# A fitted model's guesses (not first-principles results)

compound; space group; method; result
vanadium silver gallium carbide (V4AgGaC2); P-6m2; ML-r²SCAN; ħω of the lowest plasmon 13.4 eV
intermetallic KNb; I4/mcm; ML-r²SCAN+rVV10; optical dielectric constant (imaginary part, 633 nm) 11.6